amorphous HfZnO3 on Si
functional: ML-r²SCAN with hybrid band edges
remark: a learned potential made the glass; this method failed a lab check
electron injection barrier: 0.69 eV